Machine-learning estimates, not calculations

ML-predicted HSE06 predicts that a nearest-neighbor pair of Sn on the Hf site and a Be atom occupying a Hf site in monoclinic HfO2 in P21/c (remark: shallow levels aren't counted) has a E(-2/-4) − E_VBM of 4.74 eV. estimated HSE06 predicts that As on Si's site next to Se on C's site in 4H-SiC (remark: shallow levels aren't counted) has a location of ε(+1/0) above the valence band edge of 3.04 eV. ML-HSE06 predicts that a complex of substitutional Ga on the O sublattice and a vacant O site in monoclinic ZrO2 (remark: shallow levels aren't counted) has a transition level above valence band (0/-1) of 4.25 eV. ML-HSE06 predicts that a H interstitial beside Be on the Al site in α-Al2O3 (remark: shallow levels aren't counted) has a transition level above valence band (+2/+1) of 0.52 eV. ML-HSE06 predicts that B at a site normally held by Si and Sb at a site normally held by Si on neighbouring sites in α-quartz SiO2 (remark: shallow levels aren't counted) has a thermodynamic charge transition level (0/-2) from the valence band of 5.64 eV. estimated HSE06 gives a complex of a vacancy on the Ga sublattice and a single Li atom replacing Ga at nearest-neighbour separation in wurtzite GaN (remark: shallow levels aren't counted) a ε(-2/-3) above the valence band maximum of 2.37 eV. ML-estimated HSE06 predicts that O on N's site next to Zr on Si's site in β-Si3N4 (remark: shallow levels aren't counted) has a thermodynamic +1/-1 level above the valence band of 3.73 eV.